Estimated by a model fitted to DFT

According to surrogate r2SCAN+rVV10, the cubic LaNi2(100)/C15 ZrW2(100) interface has a work of separation of 4.51 J/m².

According to surrogate r2SCAN+rVV10, the hexagonal AuSn(0001)/orthorhombic osmium diphosphide (010) interface (remark: this method failed a lab check: work of separation) has a work of separation of 1.77 J/m².

At the surrogate r2SCAN+rVV10 level, F-43m ZrCoBi(110) on Pm-3m TlBr(110) shows a work of separation of 1.14 J/m².

According to surrogate r2SCAN+rVV10, Pm-3m ZrRu(110) on Fm-3m CeO2(110) (remark: this method failed a lab check: work of separation) has a work of separation of 2.54 J/m².

At the surrogate r2SCAN+rVV10 level, the fluorite calcium fluoride (111)/rhombohedral Ba3As2O8(0001) interface shows a work of separation of 0.34 J/m².

According to surrogate r2SCAN+rVV10, P4/mmm NbRu(101) on P63mc BeO(11-20) (remark: this method failed a lab check: work of separation) has a work of separation of 1.2 J/m².

According to surrogate r2SCAN+rVV10, the orthorhombic Nb2B3(010)/tetragonal dihafnium silicide (001) interface has a work of separation of 4.74 J/m².

At the surrogate r2SCAN+rVV10 level, I4mm Pb2ZrTiO6(100) [perovskite (110)] on P4/nmm LaOF(100) shows a work of separation of 1.43 J/m².

According to surrogate r2SCAN+rVV10, the monoclinic Nb2Se(001)/bcc niobium(100) interface has a work of separation of 2.61 J/m².

At the surrogate r2SCAN+rVV10 level, the tetragonal Pt3Ge(101)/β-Ta2N(11-2-1) interface shows a work of separation of 4.1 J/m².

According to surrogate r2SCAN+rVV10, the α2-Ti3Al(20-21)/hexagonal Ta3AlC2(0001) interface has a work of separation of 4.96 J/m².

At the surrogate r2SCAN+rVV10 level, the tetragonal barium tritelluride (001)/cubic gallium phosphide (100) interface shows a work of separation of 1.56 J/m².

According to surrogate r2SCAN+rVV10, the cubic nickel monoaluminide (110)/cubic PdCu3(100) interface has a work of separation of 3.33 J/m².

According to surrogate r2SCAN+rVV10, the orthorhombic AuSn4(110)/cubic vanadium nitride (100) interface has a work of separation of 0.86 J/m².

At the surrogate r2SCAN+rVV10 level, the hexagonal vanadium aluminum carbide (0001)/cubic praseodymium hexaboride (111) interface shows a work of separation of 4.05 J/m².

According to surrogate r2SCAN+rVV10, the cubic V3Sb(111)/trigonal SrZn2P2(0001) interface (remark: this method failed a lab check: work of separation) has a work of separation of 2.9 J/m².

At the surrogate r2SCAN+rVV10 level, the cobalt monosilicide (110)/chromium(110) interface (remark: this method has passed no lab check, and failed one on pairs that react) shows a work of separation of 3.72 J/m².

At the surrogate r2SCAN+rVV10 level, the MoSi2-type TaNi2(001)/fcc gold(100) interface shows a work of separation of 3.31 J/m².

According to surrogate r2SCAN+rVV10, P213 RuSi(110) on Pnma Ca3AsN(100) has a work of separation of 2.23 J/m².

At the surrogate r2SCAN+rVV10 level, the monoclinic vanadium tetrasulfide (010)/rock-salt lutetium nitride (100) interface shows a work of separation of 0.6 J/m².

According to surrogate r2SCAN+rVV10, the orthorhombic Ru5Si3(010)/trigonal hafnium diselenide (0001) interface (remark: this method failed a lab check: work of separation) has a work of separation of 0.86 J/m².

At the surrogate r2SCAN+rVV10 level, Fm-3m Au(110) on Immm RbO(001) (remark: this method failed a lab check: work of separation) shows a work of separation of 0.59 J/m².

At the surrogate r2SCAN+rVV10 level, the fcc platinum(111)/tetragonal SrTiN2(001) interface (remark: this method failed a lab check: work of separation) shows a work of separation of 1.54 J/m².

At the surrogate r2SCAN+rVV10 level, the orthorhombic indium(I) bromide (010)/stannite Cu2CdSnTe4(001) interface shows a work of separation of 0.4 J/m².